1. Ra2OS (space group P4/nmm): ML-r²SCAN K0 44.4 GPa
2. amorphous As58Se24Sb18: ML-r²SCAN (remark: a learned potential made the glass) static k value 20.8
3. intermetallic Ba2CaCu2 (space group P4/mbm): ML-r²SCAN predicted electronic band gap 0.00 eV
4. orthorhombic Sr2PdO3(001)/rhombohedral SrCN2(01-12) interface: ML-r2SCAN+rVV10 (remark: this method failed a lab check) interface separation energy 0.72 J/m^2